# Learned estimates of DFT results (not calculations)

GaZr4Se8 [F-43m]
functional: ML-r²SCAN+rVV10
shear modulus: 26 GPa